Estimates for ideal, clean interfaces

{"compound": "R-3 Pd20Te7(01-12) on Fm-3m Co2FeAl(100)", "method": "ML-estimated r2SCAN+rVV10", "separation work [J/m²]": 3.16}
{"compound": "YbIn(100) (Pm-3m) on TmOI(001) (P4/nmm)", "method": "ML-estimated r2SCAN+rVV10", "remark": "this method failed a lab check: work of separation", "separation work [J/m²]": 1.15}
{"compound": "CaSnF6(01-12) (R-3) on RbHoSe2(10-14) (R-3m)", "method": "ML-estimated r2SCAN+rVV10", "separation work [J/m²]": 0.5}
{"compound": "Re(0001) (P63/mmc) on CsF(100) (Fm-3m)", "method": "ML-estimated r2SCAN+rVV10", "remark": "this method failed a lab check: work of separation", "separation work [J/m²]": 0.5}
{"compound": "Pb3O4(100) (Pbam) on Si2N2O(110) (Cmc21)", "method": "ML-estimated r2SCAN+rVV10", "separation work [J/m²]": 1.65}
{"compound": "Bi2SiO5(100) (Cmc21) on ZnO(11-20) (P63mc)", "method": "ML-estimated r2SCAN+rVV10", "separation work [J/m²]": 2.2}
{"compound": "R-3m SrSn2As2(0001) on P4mm BaTiO3(110)", "method": "ML-estimated r2SCAN+rVV10", "remark": "this method failed a lab check: work of separation", "separation work [J/m²]": 0.37}
{"compound": "Sr(001)/TiSi(110)", "method": "ML-estimated r2SCAN+rVV10", "remark": "this method has passed no lab check, and failed one on pairs that react", "ideal work of separation (W_sep) [J/m²]": 1.53}
{"compound": "Pnma NiSi(001) on P6/mmm YCu5(10-10)", "method": "ML-estimated r2SCAN+rVV10", "separation work [J/m²]": 3.47}
{"compound": "PtSe2(0001) (P-3m1) on DyH2(111) (Fm-3m)", "method": "ML-estimated r2SCAN+rVV10", "separation work [J/m²]": 1.65}
{"compound": "Pm-3m Ti3AlC(111) on P-6m2 WC(11-20)", "method": "ML-estimated r2SCAN+rVV10", "separation work [J/m²]": 6.11}
{"compound": "SrSnO3(010) (Pnma) on Si3Ge(112) (P-4m2) [diamond structure (110)]", "method": "ML-estimated r2SCAN+rVV10", "separation work [J/m²]": 1.99}
{"compound": "ZrIr3(110) (Pm-3m) on Sr3Ti2O7(001) (I4/mmm)", "method": "ML-estimated r2SCAN+rVV10", "remark": "this method failed a lab check: work of separation", "separation work [J/m²]": 1.96}
{"compound": "LiTl(110) (Pm-3m) on MgMoN2(0001) (P63/mmc)", "method": "ML-estimated r2SCAN+rVV10", "remark": "this method failed a lab check: work of separation", "separation work [J/m²]": 1.69}
{"compound": "Imm2 Cu2SnTe3(101) on R-3 YI3(0001)", "method": "ML-estimated r2SCAN+rVV10", "remark": "this method failed a lab check: work of separation", "separation work [J/m²]": 0.21}
{"compound": "PdTe(10-10) (P63/mmc) on Mo5Si3(110) (I4/mcm)", "method": "ML-estimated r2SCAN+rVV10", "separation work [J/m²]": 2.71}
{"compound": "Im-3m Na(100) on Fd-3m Fe3O4(100)", "method": "ML-estimated r2SCAN+rVV10", "separation work [J/m²]": 1.26}
{"compound": "CuAu3(100) (Pm-3m) on CdS(100) (F-43m)", "method": "ML-estimated r2SCAN+rVV10", "remark": "this method failed a lab check: work of separation", "separation work [J/m²]": 1.75}
{"compound": "Fe3Al(110) (Fm-3m) on BaTiO3(010) (Amm2)", "method": "ML-estimated r2SCAN+rVV10", "remark": "this method failed a lab check: work of separation", "separation work [J/m²]": 1.8}
{"compound": "WTe2(001) (Pmn21) on Lu2SiO5(20-1) (C2/c)", "method": "ML-estimated r2SCAN+rVV10", "remark": "this method failed a lab check: work of separation", "separation work [J/m²]": 0.4}
{"compound": "Ce(001) on YB2(10−11) (aluminium diboride structure)", "method": "ML-estimated r2SCAN+rVV10", "remark": "this method has passed no lab check, and failed one on pairs that react", "ideal work of separation (W_sep) [J/m²]": 2.53}
{"compound": "FePt(100) (P4/mmm) on ZrCoBi(110) (F-43m)", "method": "ML-estimated r2SCAN+rVV10", "remark": "this method failed a lab check: work of separation", "separation work [J/m²]": 3.05}
{"compound": "TaN(11-20) (P-6m2) on CoPt(101) (P4/mmm)", "method": "ML-estimated r2SCAN+rVV10", "separation work [J/m²]": 3.3}
{"compound": "Co(0001)/CoSi(001)", "method": "ML-estimated r2SCAN+rVV10", "remark": "this method has passed no lab check, and failed one on pairs that react", "ideal work of separation (W_sep) [J/m²]": 3.99}
{"compound": "B6As(0001) (R-3m) on SrSe(100) (Fm-3m)", "method": "ML-estimated r2SCAN+rVV10", "separation work [J/m²]": 0.9}
{"compound": "Sn(101) (I41/amd) on PrB6(111) (Pm-3m)", "method": "ML-estimated r2SCAN+rVV10", "separation work [J/m²]": 0.99}
{"compound": "YGa2(10-11) (P6/mmm) on TlBr(110) (Pm-3m)", "method": "ML-estimated r2SCAN+rVV10", "remark": "this method failed a lab check: work of separation", "separation work [J/m²]": 0.8}
{"compound": "Nb(110) (Im-3m) on HfW2(110) (Fd-3m)", "method": "ML-estimated r2SCAN+rVV10", "separation work [J/m²]": 4.75}
{"compound": "HfB2(10-11) (P6/mmm) on Hf2Ge(101) (I4/mcm)", "method": "ML-estimated r2SCAN+rVV10", "separation work [J/m²]": 3.57}
{"compound": "ScSe(100) (Fm-3m) on KYS2(10-11) (R-3m)", "method": "ML-estimated r2SCAN+rVV10", "remark": "this method failed a lab check: work of separation", "separation work [J/m²]": 0.41}
{"compound": "MgH2(100) (P42/mnm) on Te(10-10) (P3121)", "method": "ML-estimated r2SCAN+rVV10", "separation work [J/m²]": 0.28}
{"compound": "I4/mcm Ta2Si(211) on Cmcm ZrSi(010)", "method": "ML-estimated r2SCAN+rVV10", "separation work [J/m²]": 3.42}